Estimates for ideal, clean interfaces

ML-estimated r²SCAN+rVV10 predicts that Fm-3m PtIn2(110) on Pm-3m NbRh3(110) has a work of interfacial separation of 3.16 J/m².

ML-estimated r²SCAN+rVV10 predicts that ScGe₂(010) (Cmcm) on NiF₂(100) (P4₂/mnm) (remark: this method failed a lab check: work of separation) has a work of interfacial separation of 1.02 J/m².

ML-estimated r²SCAN+rVV10 gives Nb₃Pt(110) (Pm3̄n) on HfO₂(110) (Fm3̄m) (remark: this method failed a lab check: work of separation) a work of interfacial separation of 2.74 J/m².

ML-estimated r²SCAN+rVV10 gives Ni(111) (Fm3̄m) on VTc(110) (Pm3̄m) a work of interfacial separation of 5.36 J/m².

ML-estimated r²SCAN+rVV10 predicts that LaPt₂(111) (Fd3̄m) on Mo₅Si₃(110) (I4/mcm) has a work of interfacial separation of 3.06 J/m².

ML-estimated r²SCAN+rVV10 predicts that NaHoS₂(101̄4) (R3̄m) on BaGeO₃(001) (P2₁2₁2₁) has a work of interfacial separation of 0.64 J/m².

ML-estimated r²SCAN+rVV10 gives Sb₂S₃(100) (Pnma) on Si₃Ge(110) (P4̄m2) [diamond structure (100)] a work of interfacial separation of 1.04 J/m².

ML-estimated r²SCAN+rVV10 gives Ag(111) on Ta2C(01−12) (anti-CdI2 structure) (remark: this method has passed no lab check, and failed one on pairs that react) a work of separation (WoS) of 2.46 J/m².

ML-estimated r²SCAN+rVV10 gives Ce(001)/TiC(110) (rock salt type) (remark: this method has passed no lab check, and failed one on pairs that react) a work of separation (WoS) of 4.19 J/m².

ML-estimated r²SCAN+rVV10 predicts that Ca(111) (Fm3̄m) on YCu₅(101̄0) (P6/mmm) has a work of interfacial separation of 2.02 J/m².

ML-estimated r²SCAN+rVV10 predicts that LaCuO₃(011̄2) (R3̄c) on TiTe₂(0001) (P3̄m1) has a work of interfacial separation of 0.57 J/m².

ML-estimated r²SCAN+rVV10 predicts that ScPdSb(100) (F4̄3m) on ZnSe₂(100) (Pa3̄) has a work of interfacial separation of 1.35 J/m².